Surrogate-model predictions

formula & space group & system & theory & remark & result \\
\hline
β-Ga$_2$O$_3$ & C2/m & boron–lithium defect pair (BGa–LiGa) & surrogate HSE06 & - & pairing energy (energy cost of separating the pair) for (B$_\text{Ga}$–Li$_\text{Ga}$)[1+] formed from B$_\text{Ga}$[0] + Li$_\text{Ga}$[1+] 0.65 eV \\
ZB GaAs & - & fluorine–potassium defect pair (FAs–KGa) & ML-HSE06 & - & pairing energy (energy cost of separating the pair) for Fermi energy at mid-gap 2.83 eV \\
C & Fd-3m & Ag on C's site next to interstitial Na & ML-predicted HSE06 & - & pairing energy (energy cost of separating the pair) for (Ag$_\text{C}$–Na$_\text{i}$)[1+] formed from Ag$_\text{C}$[0] + Na$_\text{i}$[1+] 1.84 eV \\
Si & Fd-3m & Ta migration by the vacancy mechanism, diamond-cubic, on Si's site, paired with a vacancy of Si, charge -1 & ML-predicted r²SCAN & - & migration barrier 2.27 eV \\
orthorhombic YF$_3$ & - & nickel diffusing interstitially, q = +1 & estimated r²SCAN & - & migration barrier 1.25 eV \\
alpha-Al$_2$O$_3$ & - & indium–antimony defect pair (InAl–SbAl) & ML-estimated HSE06 & - & pairing energy (energy cost of separating the pair) for (In$_\text{Al}$–Sb$_\text{Al}$)[4-] formed from In$_\text{Al}$[2-] + Sb$_\text{Al}$[2-] -0.07 eV \\
GaN & P63mc & Ti migration by the interstitial mechanism, wurtzite, charge +1 & surrogate r²SCAN & - & migration barrier 1.89 eV \\
zinc-blende CdTe & F-43m & Ge on Cd's site next to interstitial Co & ML-predicted HSE06 & shallow levels aren't counted & transition level (3+/1+) above E$_v$ 0.38 eV \\
α-quartz SiO2 & P3221 & Sn on Si's site next to interstitial C & ML-estimated HSE06 & - & pairing energy (energy cost of separating the pair) for (Sn$_\text{Si}$–C$_\text{i}$)[1+] formed from Sn$_\text{Si}$[0] + C$_\text{i}$[1+] 0.59 eV \\
zinc-blende ZnS & - & rhenium diffusing interstitially, q = +1 & ML-r²SCAN & - & migration barrier 1.27 eV \\
wurtzite AlN & P63mc & Mn on Al's site next to a vacancy of Al & estimated HSE06 & shallow levels aren't counted & donor ionization energy (1+/0) 4.16 eV \\
rutile GeO2 & P42/mnm & F on O's site next to Zr on Ge's site & ML-HSE06 & - & pairing energy (energy cost of separating the pair) for (F$_\text{O}$–Zr$_\text{Ge}$)[1+] formed from F$_\text{O}$[1+] + Zr$_\text{Ge}$[0] 0.17 eV \\
monoclinic HfO$_2$ & P2$_1$/c & barium–iron defect pair (BaHf–FeHf) & ML-HSE06 & - & pairing energy (energy cost of separating the pair) for (Ba$_\text{Hf}$–Fe$_\text{Hf}$)[1+] formed from Ba$_\text{Hf}$[0] + Fe$_\text{Hf}$[1+] 1 eV \\
zinc-blende BAs & - & manganese diffusing interstitially, q = 0 & ML-r²SCAN & - & migration barrier 1.85 eV \\
tetragonal ZrO$_2$ & - & titanium diffusing interstitially, q = +1 & surrogate r²SCAN & - & migration barrier 2.33 eV \\
4H-SiC & P63mc & Be on Si's site next to vanadium (V, which isn't a vacancy) on C's site & ML-estimated HSE06 & - & pairing energy (energy cost of separating the pair) for (Be$_\text{Si}$–vanadium$_\text{C}$)[2+] formed from Be$_\text{Si}$[0] + vanadium$_\text{C}$[2+] 2.95 eV \\